Estimates, from a fitted model

compound | ML-estimated band gap E_g [eV]
Si₀.₀₄Ba₀.₉₆Fe₂S₄ = 0.82
NaSc₀.₉₅Ti₀.₀₅I₄O₁₂ = 4.11
PrIn₂.₉₇Ga₀.₀₃S₆ = 1.16
SrCoSN = 0.67
ZnGaAsS = 2.12
BaCuO2 = 1.38
Cr₃LiSn₂O₆ = 1.70
Yb₀.₂Y₀.₈VO₄ = 3.66
TmTa₀.₄Nb₀.₆O₄ = 4.59
BaCsCl₃ = 7.68
Al₀.₇Y₀.₃N = 4.10
KPS₆ = 2.88
BaGdLiSe₃ = 2.68
monoclinic Bi₂PdS₄ (#14) = 0.73
Al₀.₁Ga₀.₉N = 3.55
Rb₄Ti₃B₆O₁₇ = 3.53
Ba₃AsS₄Cl = 2.90
Li2TiSeO6 = 3.62
ZnW0.8Mo0.2O4 = 3.39
Y₄Hf(TeO)₄ = 0.90
orthorhombic BiSBO₂ (#36) = 2.34
HO₂Gd₀.₇₅Eu₀.₂₅ = 3.65
Ni₀.₁Zn₁.₉SnO₄ = 3.49
LaSiAgSe₄ = 2.45